Estimates for ideal, clean interfaces

Formula; Method; Remark; Result
hexagonal Co (10-10) on a hexagonal MoS₂ (0001) substrate; surrogate r2SCAN+rVV10; this method failed a lab check: work of separation; ideal work of separation (W_sep) 1.1 J m-2
AuSn (10-10) on a Ni (111) substrate; surrogate r2SCAN+rVV10; -; ideal work of separation (W_sep) 2.5 J m-2
Pd₄S (001) on a NdGa₂ (0001) substrate; surrogate r2SCAN+rVV10; -; ideal work of separation (W_sep) 3.8 J m-2
HfH₂ (101) on a NiSb (10-11) substrate; surrogate r2SCAN+rVV10; -; ideal work of separation (W_sep) 2.4 J m-2
I-43d Cu15Si4(100) on Fm-3m TaC(100); surrogate r2SCAN+rVV10; -; ideal work of separation (W_sep) 2.3 J m-2
VB₂ (10-11) on a Ti₂GaC (0001) substrate; surrogate r2SCAN+rVV10; -; ideal work of separation (W_sep) 4.7 J m-2
P-3m1 ZrTe2(0001) on Fd-3m YNi2(111); surrogate r2SCAN+rVV10; -; ideal work of separation (W_sep) 1.9 J m-2
interface between Pt (001) and MgB-terminated MgB₂ (10−14) (aluminium diboride structure); surrogate r2SCAN+rVV10; this method has passed no lab check, and failed one on pairs that react; separation work 4.2 J m-2